Estimated by a model fitted to DFT

{"compound": "m-ZrO2", "system": "B on Zr's site next to Ge on Zr's site", "method": "ML-estimated HSE06", "remark": "shallow levels aren't counted", "transition level for 0/-1 relative to the VBM [eV]": 1.12}
{"compound": "monoclinic HfO2", "space_group": "P21/c", "system": "N interstitial in the first coordination shell of an interstitial F atom", "method": "ML-predicted HSE06", "remark": "shallow levels aren't counted", "+3/+2 level relative to the VBM [eV]": 0.38}
{"compound": "α-quartz SiO2", "system": "substitutional Sc on the Si sublattice next to a N atom at an interstitial site", "method": "estimated HSE06", "remark": "shallow levels aren't counted", "location of ε(+2/+1) above the valence band edge [eV]": 0.47}
{"compound": "rutile TiO2", "system": "Fe on Ti's site next to Si on O's site", "method": "estimated HSE06", "remark": "shallow levels aren't counted", "thermodynamic +2/+1 level above the valence band [eV]": 2.56}
{"compound": "β-SiC", "system": "Au_Si-N_i pair", "method": "ML-estimated HSE06", "remark": "shallow levels aren't counted", "ε(+1/0) − E_V [eV]": 0.42}
{"compound": "zinc-blende BN", "system": "nearest-neighbor pair of an Y_B substitution and Si replacing a B atom", "method": "ML-estimated HSE06", "remark": "shallow levels aren't counted", "location of ε(+1/-1) above the valence band edge [eV]": 5.25}
{"compound": "HfSiO4", "space_group": "I41/amd", "system": "nearest-neighbour configuration of a single Cl atom replacing O and the C_Si substitutional defect", "method": "ML-predicted HSE06", "remark": "shallow levels aren't counted", "-1/-3 level, VBM-referenced [eV]": 6.7}
{"compound": "α-quartz GeO2", "system": "Ga_O-P_Ge pair", "method": "ML-HSE06", "remark": "shallow levels aren't counted", "transition level above valence band (0/-2) [eV]": 5.35}